Properties predicted by machine learning for materials that may not exist (not simulated directly):

Ba3O7Ti2 [I4/mmm, no. 139] by ML-r²SCAN -> average speed of sound 3.75 km s⁻¹